Surrogate-model predictions (not calculations):

- ZnSnP2O7 in P-1, no. 2, neutral missing tin atom (VSn), Sn-rich growth conditions: ML-r2SCAN formation energy 2.60 eV
- La2TiP3O8 in R-3m, neutral O vacancy, O-rich: ML-r2SCAN formation energy 4.99 eV
- InSbTe3 in R-3, no. 148, neutral missing tellurium atom (VTe), Te-rich growth conditions: ML-r²SCAN+rVV10 formation energy 1.39 eV
- osmium sesquisilicide (Os2Si3) in Pbcn, no. 60, neutral missing silicon atom (VSi), Si-rich growth conditions: ML-r²SCAN+rVV10 formation energy 3.87 eV